Neural-network predictions for possibly hypothetical materials (not first-principles results)

Calculations on Ge on Se's site in InSiSe3 (P-31m) (in the growth that favours it most) with ML-r2SCAN+rVV10 with HSE06 band edges (remark: further charges may be stable) yield a formation energy with Fermi level at valence band top (charge +2) of 0.6 eV.